Estimates, from a fitted model

For each compound: ML-estimated characteristic Debye temperature [K]; ML-estimated average atomic volume [Å³]
SiPPt 430, 15.7
Co2NaAs2 250, 16.6
GdB2Os3 350, 13.5
PtCu3N 300, 11.9
EuHgIn (P63mc) 180, 27
Ni4PtSb12 260, 22
Cr2NbS4 350, 17.0
Mg6SiC2 690, 16.3
Sr0.5Ca0.5O2 440, 13.4
Ca0.6Sr0.4TiO3 590, 11.5
Nb0.8Sb0.8CoAs0.2 380, 17.2
B2Fe0.1W0.9 630, 8.8
KPrMo2O8 310, 14.9
Ta0.82Zr0.18 240, 19.1
VBi2 150, 24
Zn3Al2Si3O12 680, 9.5